Learned estimates of DFT results for real and hypothetical materials (not simulated directly).

Q: What does ML-HSE06 give for Sr3Ca2Cd7O12 (P-6, #174)?
A: The predicted VBM–CBM gap is 2.41 eV.

Q: What does ML-HSE06 give for Ge2CS2 (I-4m2)?
A: The predicted VBM–CBM gap is 1.24 eV.